Rough figures, taken from calculations and perturbed at random

crystal, space group, system, theory, remark, result
alpha-Al2O3, R-3c, Ge substituting for Al immediately neighbouring C on the Al sublattice, approximate HSE06, -, depth of the +1/0 level below the CBM 3.38 eV
4H-SiC, P63mc, complex of S at a C site and a C atom at an interstitial site, approximate HSE06, S_C–C_i(+3) is lower with its parts further apart; the host may rearrange around S_C–C_i(+3); S_C–C_i(+2) is lower with its parts further apart, CBM-referenced depth of ε(+3/+2) 2.39 eV
monoclinic HfO2, P21/c, Ca_Hf-Mg_Hf complex, approximate HSE06, the host may rearrange around Ca_Hf–Mg_Hf(0); the host may rearrange around Ca_Hf–Mg_Hf(-2), 0/-2 thermodynamic level below the CBM 4.64 eV
monoclinic ZrO2, P21/c, Sr on Zr's site next to Sr on Zr's site, approximate HSE06, the host may rearrange around Sr_Zr–Sr_Zr(-2), -2/-4 level below the conduction band minimum 3.47 eV
InGaZnO4, P2/m, "complex of substitutional Zn on the Ga site and the Zn_Ga substitutional defect at nearest-neighbour separation, an ordered alloy", approximate HSE06, -, 0/-1 thermodynamic level below the CBM 2.07 eV
α-quartz SiO2, -, nearest-neighbor pair of Mg on the Si site and Mg in place of one Si atom, approximate HSE06, Mg_Si–Mg_Si(-3) may not be converged; Mg_Si–Mg_Si can rearrange into a lower defect, depth of the -2/-3 level below the CBM 3 eV